Surrogate-model predictions

crystal	space group	system	method	migration barrier [eV]
SiC	F-43m	Cd migration by the vacancy mechanism, 3C, on C's site, paired with a vacancy of C, charge -4	ML-predicted DFT-HSE06	4.84
tetragonal zirconium dioxide	P4_2/nmc	Be_i diffusion, q=+2	ML-DFT-HSE06	1.14
C	Fd-3m	Ru migration by the interstitial mechanism, diamond-cubic, charge +1	ML-DFT-r2SCAN	3.27
gallium nitride	-	Co_i diffusion, q=0	ML-estimated DFT-r2SCAN	0.7
GeO2	P42/mnm	S migration by the interstitial mechanism, rutile, charge -2	ML-DFT-r2SCAN	0.62
zinc blende ZnS	F-43m	F_i diffusion, q=-1	ML-DFT-r2SCAN	1.13